{"compound": "interface of Ge0.90625Si0.09375 with Sn0.125Si0.875, (001) orientation, at the in-plane lattice constant of Si0.5Ge0.5", "method": "ML-HSE06 + SOC", "remark": "this method failed a lab check", "conduction band discontinuity ΔE_c (positive if higher in the second layer) [eV]": -0.39}
{"compound": "interface of Ga0.3125Al0.6875As with In0.5Al0.5As0.6875Sb0.3125, (001) orientation, at the in-plane lattice constant of MgS0.3125Te0.6875", "method": "ML-HSE06 + SOC", "remark": "this method failed a lab check", "conduction band discontinuity ΔE_c (positive if higher in the second layer) [eV]": -0.04}
{"compound": "interface of In0.25Ga0.75As0.6875Sb0.3125 with InP, (001) orientation, at the in-plane lattice constant of In0.125Al0.875Sb", "method": "ML-HSE06 + SOC", "remark": "this method failed a lab check", "conduction band discontinuity ΔE_c (positive if higher in the second layer) [eV]": 0.28}
{"compound": "In0.5Al0.5As0.3125P0.6875/InAs0.75Sb0.25 on InP(110)", "method": "ML-HSE06 + SOC", "remark": "this method failed a lab check", "conduction band discontinuity ΔE_c (positive if higher in the second layer) [eV]": -0.67}
{"compound": "interface of AlSb with Al0.6875Ga0.3125As0.4375Sb0.5625, (001) orientation, at the in-plane lattice constant of GaAs", "method": "ML-HSE06 + SOC", "remark": "this method failed a lab check", "conduction band discontinuity ΔE_c (positive if higher in the second layer) [eV]": 0.23}
{"compound": "Si0.40625Ge0.59375/Si0.03125Ge0.96875 on Si0.75Ge0.25(001)", "method": "ML-HSE06 + SOC", "remark": "this method failed a lab check", "conduction band discontinuity ΔE_c (positive if higher in the second layer) [eV]": 0.15}
{"compound": "interface of Mg0.25Zn0.75Se with Cd0.625Mg0.375S0.6875Se0.3125, (001) orientation, at the in-plane lattice constant of GaSb", "method": "ML-HSE06 + SOC", "remark": "this method failed a lab check", "conduction band discontinuity ΔE_c (positive if higher in the second layer) [eV]": -0.19}
{"compound": "In0.25Al0.125Ga0.625N/Al0.5625Ga0.4375N on AlN(10−10)", "method": "ML-HSE06 + SOC", "remark": "this method failed a lab check", "conduction band discontinuity ΔE_c (positive if higher in the second layer) [eV]": 1.18}
{"compound": "interface of Ga0.125In0.875As with InSb0.25As0.75, (001) orientation, at the in-plane lattice constant of InP", "method": "ML-HSE06 + SOC", "remark": "this method failed a lab check", "conduction band discontinuity ΔE_c (positive if higher in the second layer) [eV]": 0.06}
{"compound": "interface of Ge0.34375Si0.65625 with Ga0.625In0.375P, (001) orientation, at the in-plane lattice constant of Si0.25Ge0.75", "method": "ML-HSE06 + SOC", "remark": "this method failed a lab check", "conduction band discontinuity ΔE_c (positive if higher in the second layer) [eV]": 0.54}
{"compound": "interface of Al0.4375Ga0.5625As0.4375Sb0.5625 with AlSb0.5As0.5, (001) orientation, at the in-plane lattice constant of InP", "method": "ML-HSE06 + SOC", "remark": "this method failed a lab check", "conduction band discontinuity ΔE_c (positive if higher in the second layer) [eV]": -0.08}
{"compound": "interface of Ge0.625Si0.375 with Ge0.8125Si0.1875, (110) orientation, at the in-plane lattice constant of Ge", "method": "ML-HSE06 + SOC", "remark": "this method failed a lab check", "conduction band discontinuity ΔE_c (positive if higher in the second layer) [eV]": 0.06}
{"compound": "Al0.625Ga0.375N/In0.125Al0.5Ga0.375N on AlN(0001)", "method": "ML-HSE06 + SOC", "remark": "this method failed a lab check", "conduction band discontinuity ΔE_c (positive if higher in the second layer) [eV]": -0.68}
{"compound": "interface of In0.375Al0.625As0.1875Sb0.8125 with Al0.9375Ga0.0625As0.625P0.375, (001) orientation, at the in-plane lattice constant of In0.875Al0.125P", "method": "ML-HSE06 + SOC", "remark": "this method failed a lab check", "conduction band discontinuity ΔE_c (positive if higher in the second layer) [eV]": -0.37}
{"compound": "interface of CdSe0.375S0.625 with Ge, (001) orientation, at the in-plane lattice constant of ZnTe", "method": "ML-HSE06 + SOC", "remark": "this method failed a lab check", "conduction band discontinuity ΔE_c (positive if higher in the second layer) [eV]": -0.09}
{"compound": "interface of Al0.6875Ga0.3125As0.5625Sb0.4375 with In0.25Al0.75As0.875Sb0.125, (001) orientation, at the in-plane lattice constant of InP", "method": "ML-HSE06 + SOC", "remark": "this method failed a lab check", "conduction band discontinuity ΔE_c (positive if higher in the second layer) [eV]": -0.17}